Estimates, from a fitted model

# ML-estimated highest phonon frequency [cm⁻¹]; ML-estimated Debye temperature Θ_D [K]; ML-estimated thermal conductivity [W/(m K)]; ML-estimated formation enthalpy [eV/atom]
VC0.8N0.2 (Fm-3m, #225): 697 870 30 -0.67
Y5Ge1.51Sb1.49: 235 280 2.6 -1.03
PbPtF4: 516 190 1.2 -1.84
InMgO(AsO4): 945 450 4.6 -2.10
Cs6Sb4O9: 701 160 1.0 -1.69
BaF3: 438 260 1.7 -3.24
CuSeTe4: 197 180 1.0 -0.07
InGe7: 268 290 17 0.03
AuFeH3: 1456 280 12 0.13
Na2LiMn(CN)6: 2131 280 2.2 -0.17
RbGa2Br7: 292 120 0.54 -1.29
MgVS3: 452 320 1.7 -1.19
Zr0.4Hf0.6GeO4: 831 550 6.0 -2.91
Rb3SiO8: 992 260 1.0 -1.48
CsC: 1692 120 1.5 -0.02
Sr2CeNbO6: 733 400 1.7 -3.36